Within ML-r²SCAN, tetragonal Rh2LaSi [No. 123] is found to have a ħω_p,min of 3.8 eV.

Within ML-r2SCAN+rVV10, Bi4AgTe3 [P2/c] is found to have a ħω_p,min of 3.6 eV.

Within ML-r²SCAN, orthorhombic RuPt2Zn8 [No. 71] is found to have a ħω_p,min of 2.9 eV.

Within ML-r²SCAN, tetragonal Sc5ZrAg4 [No. 123] is found to have a ħω_p,min of 2.5 eV.